vanadous chloride (VCl2) (P-3m1), (10-12)-oriented surface, from the bulk band edges | ML-DFT-HSE06 | VBM depth below vacuum 6.4 eV